# Learned estimates of DFT results for materials that may not exist

Q: What does ML-DFT (r2SCAN) give for V_Zn (q = 0) in Ir4Zn23 [P63/mmc, No. 194] (Zn-rich)?
A: The defect formation energy is 0.57 eV.

Task: estimate the ML-DFT (r2SCAN) result for V_Cl (q = 0) in Li3In2Se2Cl2O7F [R-3, No. 148] (Cl-rich).
Answer: defect formation energy 3.51 eV

Q: What does ML-DFT (r2SCAN) give for a neutral Ir vacancy in Co4IrPd4 [P2/m] (Ir-rich)?
A: The defect formation energy is 1.44 eV.

Task: estimate the ML-r2SCAN+rVV10 result for a neutral Se vacancy in BaCu2Se2 [Pnma] (Se-rich).
Answer: defect formation energy 3.12 eV

Task: estimate the ML-DFT (r2SCAN) result for a neutral O vacancy in InRhVO6 [Pm] (O-rich).
Answer: defect formation energy 1.49 eV

Task: estimate the ML-r2SCAN+U result for a neutral As vacancy in CoSbAsO6 [P-31c] (As-rich).
Answer: defect formation energy 9.92 eV

Task: estimate the ML-DFT (r2SCAN) result for a neutral Fr vacancy in FrRb3O [Pm-3m] (Fr-rich).
Answer: defect formation energy 1.05 eV

Q: What does ML-r2SCAN+rVV10 give for V_Ca (q = 0) in Ca3InSn3 [C2/m, No. 12] (Ca-rich)?
A: The defect formation energy is 2.08 eV.

Task: estimate the ML-DFT (r2SCAN) result for V_O (q = 0) in Sr7CuPt2O12 [C2, No. 5] (O-rich).
Answer: defect formation energy 2.74 eV

Q: What does ML-DFT (r2SCAN) give for a neutral La vacancy in La6MgCu2 [Immm] (La-rich)?
A: The defect formation energy is 1.40 eV.

Q: What does ML-DFT (r2SCAN) give for V_O (q = 0) in Sc6Ge4O17 [P2/c, No. 13] (O-rich)?
A: The defect formation energy is 3.36 eV.

Q: What does ML-DFT (r2SCAN) give for V_Pd (q = 0) in ScPd2 [P63/mmc, No. 194] (Pd-rich)?
A: The defect formation energy is 1.63 eV.

Task: estimate the ML-DFT (r2SCAN) result for V_Au (q = 0) in RhPt2Au [P4/mmm, No. 123] (Au-rich).
Answer: defect formation energy 0.78 eV

Task: estimate the ML-DFT (r2SCAN) result for V_B (q = 0) in Mn4B3C [Pm, No. 6] (B-rich).
Answer: defect formation energy 1.39 eV

Task: estimate the ML-DFT (r2SCAN) result for a neutral Ni vacancy in Mo2NiPt3 [Pmmn] (Ni-rich).
Answer: defect formation energy 1.90 eV

Task: estimate the ML-r2SCAN+rVV10 result for V_Se (q = 0) in Hg2ZnSe3 [Cc, No. 9] (Se-rich).
Answer: defect formation energy 1.62 eV

Task: estimate the ML-DFT (r2SCAN) result for a neutral As vacancy in Sc4As3N [P-43m] (As-rich).
Answer: defect formation energy 3.09 eV

Q: What does ML-r2SCAN+rVV10 give for V_Ag (q = 0) in AgGaS [Pnma, No. 62] (Ag-rich)?
A: The defect formation energy is 0.26 eV.

Q: What does ML-DFT (r2SCAN) give for V_O (q = 0) in Na2PdAlO4 [P2/m, No. 10] (O-rich)?
A: The defect formation energy is 2.71 eV.

Task: estimate the ML-DFT (r2SCAN) result for a neutral In vacancy in Ge3In8Sn5 [Cmmm] (In-rich).
Answer: defect formation energy 0.43 eV

Task: estimate the ML-DFT (r2SCAN) result for V_Ru (q = 0) in zirconium ruthenium phosphide [P-62m, No. 189] (Ru-rich).
Answer: defect formation energy 1.15 eV

Q: What does ML-DFT (r2SCAN) give for a neutral Se vacancy in K6Te3Se [C2/m] (Se-rich)?
A: The defect formation energy is 3.38 eV.

Task: estimate the ML-DFT (r2SCAN) result for V_C (q = 0) in Ta2AlC [P63/mmc, No. 194] (C-rich).
Answer: defect formation energy 2.29 eV

Task: estimate the ML-DFT (r2SCAN) result for v_V (q = 0) in NbVGeC [P-3m1, No. 164] (V-rich).
Answer: defect formation energy 2.98 eV